All values below are estimates from a machine-learned model of what the named method would give, not calculations or measurements. Some random noise has been added.

Q: What is the estimated r2SCAN+rVV10 work of separation for the interface between Sb(0001) and Nb-ended aluminium diboride-type NbB2(0001) containing H at 0.57 monolayer coverage (remark: this method has passed no lab check, and failed one on pairs that react)? A: 1.7 J/m2.
The work of separation (relaxed, with the impurity staying on whichever surface gives the lower energy) for a film of Pd(001) on HfO2(210) (polar orthorhombic hafnia structure) with 0.81 ML of O at the interface (remark: this method failed a lab check: a work of adhesion's change between two substrates), according to estimated r2SCAN+rVV10, is 0.97 J/m2.
Estimated r2SCAN | Os(0001) deposited over 5.4 atoms of B per square nanometre on ε-TaN-type TaN(10-11) (remark: not checked against measurements) | relaxed work of separation (cost per unit area of detaching the film, with the impurity on the more favourable face) | about 3.2 J/m2
In estimated r2SCAN, the relaxed separation energy per unit area associated with Ir(111) on Ti-ended Ti2AlN(0001) (211 MAX structure) with B at an areal density of 3.7 nm^-2 trapped beneath the film (remark: not checked against measurements) is 5.46 J/m2.
The estimated r2SCAN+rVV10 number for the relaxed work of separation (impurity left on the energetically preferred surface) of a film of Cr(110) on rock salt-type ZrN(110) with F at a dose of 1.1e15 cm^-2 at the interface (remark: this method has passed no lab check, and failed one on pairs that react) is 1.0 J/m².
Property: work of separation (relaxed separated slabs minus the joined interface, per unit area, with the impurity on its preferred side); system: Si-ended La2SiO5(010) (X1 oxyorthosilicate structure) coated with K(110), with 8.1 atoms of Cl per square nanometre at the boundary (remark: not checked against measurements); estimated r2SCAN value: 0.5 J/m².
The relaxed adhesion energy (work per area to split the interface, minimized over which surface keeps the impurity) that estimated r2SCAN assigns to Ni(001) in contact with rock salt-type TiN(001) across an interface containing 0.46 ML of Mn (remark: not checked against measurements) is 2.6 J/m².
According to estimated r2SCAN, the relaxed separation energy per unit area for Ag(111) on Ti-ended Ti5Si3(0001) (Mn5Si3 structure) with 0.86 ML of O where the two meet (remark: not checked against measurements) equals 0.2 J/m2.
Turning to the W(110)/Ti-ended Ti5Si3(0001) (Mn5Si3 structure) stack with S at 2/3 monolayer coverage between the layers (remark: not checked against measurements), the estimated r2SCAN relaxed film-substrate work of separation amounts to 1.49 J/m².
This section concerns TiN(001) on ThO2(110) (fluorite structure) with 8.3 S atoms per square nanometre where the two meet (remark: this method failed a lab check: a work of adhesion's change between two substrates), whose relaxed film-substrate work of separation in estimated r2SCAN+rVV10 is about 0.8 J/m2.
Based on estimated r2SCAN+rVV10, the relaxed work of separation (cost per unit area of detaching the film, with the impurity on the more favourable face) for the Au(111)/rhombohedral oxyfluoride-type YOF(0001) interface after the addition of 10.1 atoms of C per square nanometre (remark: this method failed a lab check: a work of adhesion's change between two substrates) is estimated at 0.4 J/m².
